Task: estimate the ML-r2SCAN+rVV10 with HSE06 band edges result for orthorhombic ZrSi(001) on a hexagonal Sr<sub>3</sub>GaN<sub>3</sub>(0001) substrate (remark: this method failed a lab check).
Answer: electron barrier height -0.54 eV

Q: What does ML-r2SCAN+rVV10 with HSE06 band edges give for P4/nmm HfSiS(001) on Pnna SnWS4(010) (remark: this method failed a lab check)?
A: The electron barrier height is 0.35 eV.

Task: estimate the ML-r2SCAN+rVV10 with HSE06 band edges result for Fm-3m Pd(111) on Pnnm In4Se3(010) (remark: this method failed a lab check).
Answer: electron barrier height 0.20 eV

Task: estimate the ML-r2SCAN+rVV10 with HSE06 band edges result for hexagonal Nd(0001) on a cubic RbCl(100) substrate, lattice match 2 (remark: this method failed a lab check; 4f levels left out).
Answer: electron barrier height 0.77 eV